Estimates, from a fitted model

For each compound: ML-estimated band gap energy [eV]; ML-estimated bulk modulus K [GPa]
Rb4Cu0.71Ag8.29Se4S12 is 1.31 27
Ni6Pb4Se2O17 is 2.51 90
Al0.17Cd0.83Sb0.1Te0.9 is 1.47 39
Cs0.85Rb0.15IO2F2 is 4.52 17
potassium metatitanate is 4.21 53
CdNa4(BO3)2 is 4.05 62
Sr5Hf3Cl22 is 5.13 25
K3WClO4 (P4/nmm) is 5.15 26
HgIn2S3Se is 1.68 46
Ge0.99Si0.01O2 is 4.81 100
Rh0.5025Ir0.1675Se2 is 0.63 100
V0.97Sb0.03Te is 0.20 57
Al2Ag2Bi2S3F8 is 2.53 52
Ag4Hf3Se14 is 1.08 45
Br6NaRb2Tl is 2.40 15
YSn2AsSe5 (P21) is 1.08 34